| Crystal | Symmetry | Case | Method | Result |
|---|---|---|---|---|
| La₄N₂F | R-3m | (0001) slab | an ML model of the study of adsorption in HSE06+D4 (starting from r2SCAN's structures) | HSE06+D4 adsorption energy of chlorine -3.15 eV |
| Co₄CeB | P6/mmm | (10-10) slab | ML-RPBE | RPBE adsorption energy of O -1.89 eV |
| Al₂Cd₃Se₆ | R3 | (01-12) slab | an ML model of the study of adsorption in HSE06+D4 (starting from r2SCAN's structures) | HSE06+D4 adsorption energy of nitrogen 1.77 eV |
| Cu₂Pd₅Ge | Pmn2₁ | (001) slab | an ML model of the study of adsorption in HSE06 (starting from r2SCAN's structures) | E_ads(O) from HSE06 1.39 eV |
| Cr₆In₁₀Ge₉Ru₆ | Amm2 | (001) slab | ML-RPBE | ΔE_ads(OH) at the RPBE level -0.18 eV |
| Fe5Pt3 | I4/mmm | (110) surface | ML-r2SCAN meta-GGA | *CH₃ adsorption energy ΔE from r2SCAN 0.38 eV |
| ZnEuFrTe₃ | Cmcm | (001) slab | an ML model of the study of adsorption in HSE06 (starting from r2SCAN's structures) | E_ads(S) from HSE06 0.33 eV |
| Ni₇La | C2/m | (20-1) slab | ML-RPBE | RPBE adsorption energy of H -0.62 eV |
| Mg₆SrP₂ | P4/mmm | (312) slab | ML-r2SCAN meta-GGA | *H₂O adsorption energy ΔE from r2SCAN -0.85 eV |
| Ru₂Ga₈TaZr₄ | C2/m | (131) slab | an ML model of the study of adsorption in HSE06+D4 (starting from r2SCAN's structures) | HSE06+D4 adsorption energy of oxygen -2.12 eV |
| WNbGaO₆ | Pbcn | (311) slab | ML-BEEF-vdW, on RPBE's structures | adsorption energy ΔE_ads of CO calculated with the BEEF-vdW functional -0.63 eV |
| TlNbTa₂ | P4/mmm | (001) slab | an ML model of the study of adsorption in HSE06+D4 (starting from r2SCAN's structures) | HSE06+D4 adsorption energy of chlorine -2.42 eV |
| V₂Ti₃Si₃ | P6₃/mcm | (10-10) slab | an ML model of the study of adsorption in HSE06+D4 (starting from r2SCAN's structures) | HSE06+D4 adsorption energy of hydrogen -1.35 eV |
| Co₂Y₂La | C2/c | (11-2) slab | ML-r2SCAN meta-GGA | r2SCAN-calculated hydrogen adsorption energy ΔE_H -0.98 eV |
| CuS₂ | R-3m | (11-23) slab | an ML model of the study of adsorption in HSE06+D4 (starting from r2SCAN's structures) | HSE06+D4 adsorption energy of hydrogen -0.45 eV |
| ReMoCaKO₈ | P2/c | (021) slab | an ML model of the study of adsorption in HSE06 (starting from r2SCAN's structures) | E_ads(F) from HSE06 1.75 eV |
| BaSb2O6 | P-31m | (0001) surface | ML-RPBE | RPBE adsorption energy of N 3.20 eV |
| SrLaCu3 | Cmcm | (100) surface | ML-r2SCAN meta-GGA | r2SCAN-calculated nitrogen adsorption energy ΔE_N -1.42 eV |
| MoSr₄ | Cmce | (010) slab | ML-r2SCAN meta-GGA | *OOH adsorption energy ΔE from r2SCAN 1.13 eV |
| GaBa₂ | C2/m | (001) slab | ML-r2SCAN meta-GGA | r2SCAN-calculated sulfur adsorption energy ΔE_S -3.01 eV |
| Ti₂N | P-3m1 | (01-12) slab | ML-RPBE | RPBE adsorption energy of N -2.94 eV |
| Ga₂MgSe₄ | Fddd | (112) slab | an ML model of the study of adsorption in HSE06+D4 (starting from r2SCAN's structures) | HSE06+D4 adsorption energy of sulfur 0.22 eV |
| Ga₂Te₃ | Cc | (010) slab | an ML model of the study of adsorption in HSE06 (starting from r2SCAN's structures) | E_ads of CO (HSE06) -0.29 eV |
| CoMo₂B₂ | Immm | (112) slab | ML-r2SCAN meta-GGA | *NH₃ adsorption energy ΔE from r2SCAN -1.24 eV |
| Ru₄VSi₂ | P4₂/mnm | (101) slab | an ML model of the study of adsorption in HSE06+D4 (starting from r2SCAN's structures) | HSE06+D4 adsorption energy of hydrogen -1.00 eV |
| PtPd | I4₁/amd | (112) slab | ML-RPBE | RPBE adsorption energy of H -0.39 eV |
| Ca6Zn16N | Im-3m | (321) surface | ML-RPBE | RPBE adsorption energy of N -0.27 eV |
| Mg4IrO6 | R3m | (10-11) surface | ML-RPBE | RPBE adsorption energy of O 1.44 eV |
| Y₄C₂Te | Cmcm | (112) slab | ML-r2SCAN meta-GGA | r2SCAN-calculated fluorine adsorption energy ΔE_F -3.51 eV |
| LaMn2AuSb2O12 | P-1 | (001) surface | ML-RPBE | RPBE adsorption energy of H -1.43 eV |
| Ti2Ir | I4/mmm | (001) surface | an ML model of the study of adsorption in HSE06+D4 (starting from r2SCAN+D4's structures) | energy of adsorption of CO from the D4-corrected HSE06 hybrid functional -3.47 eV |
| Al₂Ir₂YN | I4/mmm | (112) slab | an ML model of the study of adsorption in HSE06 (starting from r2SCAN's structures) | E_ads(S) from HSE06 -2.29 eV |